# Machine-learning estimates for possibly hypothetical materials (not first-principles results)

an ML model of the study of adsorption in HSE06+D4 (starting from r2SCAN's structures) run on RbPd4P2 (space group Cmmm), (010) surface finished: E_ads(C) from HSE06+D4 = 4.15 eV